{"compound": "monoclinic Ru2Al2S (ruthenium aluminum sulfide)", "space_group": "P2_1/c, no. 14", "method": "ML-r2SCAN+rVV10", "formation energy per atom [eV atom⁻¹]": -0.55}